Machine-learning estimates, not calculations

Compound & Theory & Remark & Work of separation [J/m²] \\
\hline
NbSb$_2$(10$\bar{1}$) on top of SrPd$_2$(111) & surrogate r2SCAN+rVV10 & - & 1.8 \\
P-3m1 NiTe2(0001) on Pm-3m FeNi3(111) & surrogate r2SCAN+rVV10 & - & 2.1 \\
I222 Ag2BaSnS4(100) on Fm-3m PbF2(111) & surrogate r2SCAN+rVV10 & - & 0.7 \\
Fm-3m Cu(111) on Cmcm TaB(010) & surrogate r2SCAN+rVV10 & - & 4.2 \\
SrHg(111) on top of CaMg$_2$Sb$_2$(0001) & surrogate r2SCAN+rVV10 & this method failed a lab check: work of separation & 0.9 \\
CoB(210) on top of BaCu$_2$O$_2$(001) & surrogate r2SCAN+rVV10 & this method failed a lab check: work of separation & 1.4 \\
CoSi(100) on top of Cu$_2$ZnGeTe$_4$(001) & surrogate r2SCAN+rVV10 & this method failed a lab check: work of separation & 1.8 \\
RbHoS$_2$(10$\bar{1}$4) on top of In$_6$S$_7$(001) & surrogate r2SCAN+rVV10 & - & 0.6 \\
Pm-3n Nb3Au(110) on I-42d CuGaS2(110) & surrogate r2SCAN+rVV10 & this method failed a lab check: work of separation & 2.9 \\
Hf$_5$Si$_3$(0001) on top of Nd$_2$O$_2$Se(0001) & surrogate r2SCAN+rVV10 & this method failed a lab check: work of separation & 1.9 \\
Fe$_3$C(110) on top of TaAs(001) & surrogate r2SCAN+rVV10 & - & 4.3 \\
P-6m2 ZrTe(11-20) on P63/mcm Hf5Si3(0001) & surrogate r2SCAN+rVV10 & - & 2.7 \\
Sb$_2$TeSe$_2$(0001) on top of Pr$_2$O$_2$S(0001) & surrogate r2SCAN+rVV10 & - & 0.5 \\
R-3m RbDyO2(10-14) on Fm-3m CeO2(111) & surrogate r2SCAN+rVV10 & - & 1 \\
NbTe$_2$(20$\bar{1}$) on top of Cu$_2$WS$_4$(001) & surrogate r2SCAN+rVV10 & this method failed a lab check: work of separation & 0.2 \\
K(110) on IrO2(110) (rutile structure) & surrogate r2SCAN+rVV10 & this method has passed no lab check, and failed one on pairs that react & 1.7 \\